Estimated by a model fitted to DFT

The $\mathrm{As_{N}}$–$\mathrm{Y_{Ga}}$ complex in wurtzite GaN was studied in estimated DFT-HSE06, where its E$_{bind}$ (isolated defects minus complex) for ($\mathrm{As_{N}}$-$\mathrm{Y_{Ga}}$)$^{+2}$ formed from $\mathrm{As_{N}}^{+1}$ + $\mathrm{Y_{Ga}}^{0}$ + h⁺ equals -0.04 eV.
F on N's site next to Ti on Si's site in Si2N2O (Cmc21) was studied in surrogate DFT-HSE06, where its E$_{bind}$ (isolated defects minus complex) for E$_{F}$ at midgap equals 1.2 eV.
Within estimated DFT-HSE06, C on Mo's site next to Lu on Mo's site in 2H-MoS2 (P63/mmc) is found to have an E$_{bind}$ (isolated defects minus complex) for E$_{F}$ at the CBM of -0.05 eV.
Within ML-DFT-HSE06, the $\mathrm{Mg_{Si}}$–$\mathrm{Va_{Si}}$ complex in quartz (SiO$_{2}$) (P3$_{2}$21, No. 154) is found to have an E$_{bind}$ (isolated defects minus complex) for ($\mathrm{Mg_{Si}}$-$\mathrm{Va_{Si}}$)$^{-2}$ formed from $\mathrm{Mg_{Si}}^{-2}$ + $\mathrm{Va_{Si}}^{0}$ of 2.12 eV.
Within surrogate DFT-HSE06, Sn on Ge's site next to a vacancy of Si in zinc-blende SiGe (F-43m) (an ordered alloy) is found to have an E$_{bind}$ (isolated defects minus complex) for ($\mathrm{Sn_{Ge}}$-$\mathrm{Va_{Si}}$)$^{0}$ formed from $\mathrm{Sn_{Ge}}^{0}$ + $\mathrm{Va_{Si}}^{0}$ of 0.78 eV.
Cl on S's site next to Zn on W's site in 2H-WS2 (P63/mmc) was studied in ML-predicted DFT-HSE06, where its E$_{bind}$ (isolated defects minus complex) for E$_{F}$ at the VBM equals 1.05 eV.
Within surrogate DFT-HSE06, the $\mathrm{C_{i}}$–$\mathrm{Cl_{i}}$ complex in beta-Ga$_{2}$O$_{3}$ (C2/m, No. 12) is found to have an E$_{bind}$ (isolated defects minus complex) for ($\mathrm{C_{i}}$-$\mathrm{Cl_{i}}$)$^{-1}$ formed from $\mathrm{C_{i}}^{0}$ + $\mathrm{Cl_{i}}^{-1}$ of 0.8 eV.
Within ML-DFT-HSE06, Fe on Al's site next to Mn on Al's site in wurtzite AlN (P63mc) is found to have an E$_{bind}$ (isolated defects minus complex) for ($\mathrm{Fe_{Al}}$-$\mathrm{Mn_{Al}}$)$^{-2}$ formed from $\mathrm{Fe_{Al}}^{-1}$ + $\mathrm{Mn_{Al}}^{-1}$ of -0.37 eV.